Estimated by a model fitted to DFT

{"compound": "Fm-3m CdO(100) on P2/c GdTaO4(001)", "method": "surrogate r2SCAN+rVV10", "interfacial work of separation [J/m²]": 1.1}
{"compound": "Mg(10-10) grown on Hf2Si(211)", "method": "surrogate r2SCAN+rVV10", "interfacial work of separation [J/m²]": 2.1}
{"compound": "Zr3Te(101) grown on TaS2(0001)", "method": "surrogate r2SCAN+rVV10", "interfacial work of separation [J/m²]": 2.2}
{"compound": "Fe3Si(100) grown on ScPt3(111)", "method": "surrogate r2SCAN+rVV10", "interfacial work of separation [J/m²]": 3.9}